ML-HSE06 + spin-orbit coupling gives InGaAs (In content 62.5%)/In$_{0.25}$Ga$_{0.75}$As$_{0.6875}$P$_{0.3125}$, (110) orientation, at the in-plane lattice constant of InP (remark: this method failed a lab check) an electron barrier from the first layer into the second of 0.10 eV.
ML-HSE06 + spin-orbit coupling gives AlP0.0625Sb0.9375/In0.625Al0.375P on AlSb(001) (remark: this method failed a lab check) an electron barrier from the first layer into the second of -0.59 eV.
ML-HSE06 + spin-orbit coupling gives In0.8125Ga0.1875As0.5625P0.4375/GaAs0.5Sb0.5 on Si0.5Ge0.5(001) (remark: this method failed a lab check) an electron barrier from the first layer into the second of 0.51 eV.
ML-HSE06 + spin-orbit coupling predicts that In0.4375Al0.375Ga0.1875As/MgS0.125Se0.625Te0.25 on ZnTe(001) (remark: this method failed a lab check) has an electron barrier from the first layer into the second of 0.84 eV.
ML-HSE06 + spin-orbit coupling gives GaSb/In$_{0.9375}$Al$_{0.0625}$As$_{0.5}$P$_{0.5}$, (001) orientation, at the in-plane lattice constant of InP (remark: this method failed a lab check) an electron barrier from the first layer into the second of -0.70 eV.
ML-HSE06 + spin-orbit coupling gives Si/In0.25Al0.75P on Ge(110) (remark: this method failed a lab check) an electron barrier from the first layer into the second of 0.38 eV.
ML-HSE06 + spin-orbit coupling gives InGaAs (In content 62.5%)/Zn$_{0.25}$Cd$_{0.3125}$Mg$_{0.4375}$S$_{0.5}$Se$_{0.5}$, (001) orientation, at the in-plane lattice constant of InP (remark: this method failed a lab check) an electron barrier from the first layer into the second of 0.68 eV.
ML-HSE06 + spin-orbit coupling gives GaAsP (P content 6.25%)/AlAsP (P content 12.5%), (110) orientation, at the in-plane lattice constant of GaAs (remark: this method failed a lab check) an electron barrier from the first layer into the second of 0.03 eV.
ML-HSE06 + spin-orbit coupling gives In$_{0.3125}$Al$_{0.375}$Ga$_{0.3125}$Sb/AlGaSb (Al content 93.75%), (001) orientation, at the in-plane lattice constant of ZnTe (remark: this method failed a lab check) an electron barrier from the first layer into the second of 0.13 eV.
ML-HSE06 + spin-orbit coupling predicts that GaAs/SiSn (Sn content 9.375%), (001) orientation, at the in-plane lattice constant of Si (remark: this method failed a lab check) has an electron barrier from the first layer into the second of -0.41 eV.
ML-HSE06 + spin-orbit coupling gives Al0.0625Ga0.9375As/In0.5Al0.5As on In0.012Al0.988As(110) (remark: this method failed a lab check) an electron barrier from the first layer into the second of 0.06 eV.
ML-HSE06 + spin-orbit coupling gives SiGe (Ge content 15.625%)/GeSn (Sn content 12.5%), (001) orientation, at the in-plane lattice constant of Si$_{0.75}$Ge$_{0.25}$ (remark: this method failed a lab check) an electron barrier from the first layer into the second of 0.29 eV.
ML-HSE06 + spin-orbit coupling predicts that In0.3125Ga0.6875P/AlSb on Al0.375Ga0.625As(001) (remark: this method failed a lab check) has an electron barrier from the first layer into the second of -0.24 eV.
ML-HSE06 + spin-orbit coupling gives In0.625Al0.375As0.875P0.125/In0.75Al0.25As0.4375P0.5625 on InP(001) (remark: this method failed a lab check) an electron barrier from the first layer into the second of 0.03 eV.
ML-HSE06 + spin-orbit coupling predicts that In$_{0.0625}$Al$_{0.4375}$Ga$_{0.5}$N/AlGaN (Al content 87.5%), (10$\bar{1}$0) orientation, at the in-plane lattice constant of ZnO (remark: this method failed a lab check) has an electron barrier from the first layer into the second of 0.67 eV.
ML-HSE06 + spin-orbit coupling predicts that Al$_{0.375}$Ga$_{0.625}$As$_{0.5}$P$_{0.5}$/Sn, (001) orientation, at the in-plane lattice constant of Ge (remark: this method failed a lab check) has an electron barrier from the first layer into the second of -0.10 eV.
ML-HSE06 + spin-orbit coupling predicts that Al0.1875Ga0.8125N/In0.125Al0.375Ga0.5N on AlN(10−10) (remark: this method failed a lab check) has an electron barrier from the first layer into the second of -0.21 eV.
ML-HSE06 + spin-orbit coupling gives InGaAs (In content 43.75%)/In$_{0.875}$Ga$_{0.125}$As$_{0.125}$P$_{0.875}$, (001) orientation, at the in-plane lattice constant of GaAs (remark: this method failed a lab check) an electron barrier from the first layer into the second of 0.16 eV.
ML-HSE06 + spin-orbit coupling predicts that GaAs0.875Sb0.125/Al0.8125Ga0.1875As on GaP(110) (remark: this method failed a lab check) has an electron barrier from the first layer into the second of -0.16 eV.
ML-HSE06 + spin-orbit coupling gives InGaSb (In content 62.5%)/In$_{0.125}$Ga$_{0.875}$As$_{0.25}$Sb$_{0.75}$, (001) orientation, at the in-plane lattice constant of In$_{0.25}$Al$_{0.75}$Sb (remark: this method failed a lab check) an electron barrier from the first layer into the second of -0.20 eV.
ML-HSE06 + spin-orbit coupling predicts that AlAsP (P content 18.75%)/SiGe (Ge content 46.875%), (110) orientation, at the in-plane lattice constant of In$_{0.2}$Ga$_{0.8}$As (remark: this method failed a lab check) has an electron barrier from the first layer into the second of -0.27 eV.
ML-HSE06 + spin-orbit coupling predicts that AlAsP (P content 56.25%)/AlP, (110) orientation, at the in-plane lattice constant of GaAs$_{0.5}$P$_{0.5}$ (remark: this method failed a lab check) has an electron barrier from the first layer into the second of -0.08 eV.
ML-HSE06 + spin-orbit coupling gives SiGe (Ge content 25%)/SiSn (Sn content 9.375%), (110) orientation, at the in-plane lattice constant of Si (remark: this method failed a lab check) an electron barrier from the first layer into the second of -0.22 eV.
ML-HSE06 + spin-orbit coupling predicts that InAlP (In content 68.75%)/In$_{0.5}$Al$_{0.1875}$Ga$_{0.3125}$As, (001) orientation, at the in-plane lattice constant of In$_{0.875}$Al$_{0.125}$P (remark: this method failed a lab check) has an electron barrier from the first layer into the second of -0.54 eV.